Neural-network predictions for possibly hypothetical materials (not calculations):

formula & theory & remark & electron barrier [eV] \\
\hline
Al (110) contact to single-layer BiOBr & ML-r²SCAN+rVV10 with HSE06 band edges & this method failed a lab check & -0.51 \\
MoSi2 (110) contact to single-layer GaS & ML-r²SCAN+rVV10 with HSE06 band edges & this method failed a lab check & 0.54 \\
Pd (110) contact to single-layer MoS2 & ML-r²SCAN+rVV10 with HSE06 band edges & this method failed a lab check & 0.91 \\
Pt (100) contact to single-layer SnSe2 & ML-r²SCAN+rVV10 with HSE06 band edges & this method failed a lab check & 0.16 \\
monolayer PbI2 on Pd(111) & ML-r²SCAN+rVV10 with HSE06 band edges & this method failed a lab check & 0.66 \\
Ir (111) contact to single-layer SnSe & ML-r²SCAN+rVV10 with HSE06 band edges & this method failed a lab check & 0.77 \\
RuAl (110) contact to single-layer HfS2 & ML-r²SCAN+rVV10 with HSE06 band edges & this method failed a lab check & 0.46 \\
monolayer ZrS2 on HfN(100) & ML-r²SCAN+rVV10 with HSE06 band edges & this method failed a lab check & 0.32 \\
ZrSiS contact to single-layer HfS2 & ML-r²SCAN+rVV10 with HSE06 band edges & this method failed a lab check & 0.27 \\
Ru (10-11) contact to single-layer Sb2Te3 & ML-r²SCAN+rVV10 with HSE06 band edges & this method failed a lab check & -0.17 \\
Au (110) contact to single-layer PtS2 & ML-r²SCAN+rVV10 with HSE06 band edges & this method failed a lab check & 0.84 \\
Bi (0001) contact to single-layer phosphorene & ML-r²SCAN+rVV10 with HSE06 band edges & this method failed a lab check & 0.48 \\
Os (0001) contact to single-layer PbI2 & ML-r²SCAN+rVV10 with HSE06 band edges & this method failed a lab check & 0.24 \\
Re (0001) contact to single-layer PbI2 & ML-r²SCAN+rVV10 with HSE06 band edges & this method failed a lab check & -0.09 \\
Fe (110) contact to single-layer Bi2Se3 & ML-r²SCAN+rVV10 with HSE06 band edges & this method failed a lab check & -0.59 \\
Ta (110) contact to single-layer h-BN & ML-r²SCAN+rVV10 with HSE06 band edges & this method failed a lab check & 3.16 \\
Cd (10-10) contact to single-layer ZrS3 & ML-r²SCAN+rVV10 with HSE06 band edges & this method failed a lab check & 0.05 \\
NiAl (110) contact to single-layer PtSe2 & ML-r²SCAN+rVV10 with HSE06 band edges & this method failed a lab check & 1.02 \\
Ni (110) contact to single-layer MoSSe (Se side down) & ML-r²SCAN+rVV10 with HSE06 band edges & this method failed a lab check & 0.90 \\
Td-MoTe2 contact to single-layer Sb2Te3 & ML-r²SCAN+rVV10 with HSE06 band edges & this method failed a lab check & 0.32 \\
W (110) contact to single-layer ZrS3 & ML-r²SCAN+rVV10 with HSE06 band edges & this method failed a lab check & -0.04 \\
Ta (111) contact to single-layer WS2 & ML-r²SCAN+rVV10 with HSE06 band edges & this method failed a lab check & 0.62 \\
monolayer GaTe on NiSi2(110) & ML-r²SCAN+rVV10 with HSE06 band edges & this method failed a lab check & 0.86 \\
Cd (0001) contact to single-layer MoSSe (Se side down) & ML-r²SCAN+rVV10 with HSE06 band edges & this method failed a lab check & 0.49 \\
Mg (10-10) contact to single-layer SnS & ML-r²SCAN+rVV10 with HSE06 band edges & this method failed a lab check & 0.55 \\
Mg (10-10) contact to single-layer MoSe2 & ML-r²SCAN+rVV10 with HSE06 band edges & this method failed a lab check & 0.50 \\
Cd (0001) contact to single-layer ZrS2 & ML-r²SCAN+rVV10 with HSE06 band edges & this method failed a lab check & 0.27 \\
VS2 contact to single-layer HfSe2 & ML-r²SCAN+rVV10 with HSE06 band edges & this method failed a lab check & 0.77 \\
monolayer phosphorene on Ga(010) & ML-r²SCAN+rVV10 with HSE06 band edges & this method failed a lab check & 0.56 \\
monolayer SnS on In(101) & ML-r²SCAN+rVV10 with HSE06 band edges & this method failed a lab check & 0.76 \\
Sb (0001) contact to single-layer WSSe (S side down) & ML-r²SCAN+rVV10 with HSE06 band edges & this method failed a lab check & 0.26 \\
monolayer PtSe2 on Zr(10-10) & ML-r²SCAN+rVV10 with HSE06 band edges & this method failed a lab check & 1.66 \\